Estimates, from a fitted model

Columns: ML-estimated melting point [K]; ML-estimated formation enthalpy [eV/atom]; ML-estimated bulk modulus [GPa]; ML-estimated volume per atom [Å³]
MgCrPb2F9, 1086 -2.90 63 13.86
CaSb (Cmcm), 1502 -1.01 41.9 31.4
C18Se11, 531 0.53 9.0 20.5
Al0.6In0.4As, 1402 -0.47 70 24.6
Hf2Pd3, 1836 -0.82 158 17.15
Cs2GeO4, 1036 -1.75 33.3 21.1
Li3PrBr6, 794 -2.00 23.4 25.8
MnOs2 (P63/mmc), 2466 -0.02 290 13.63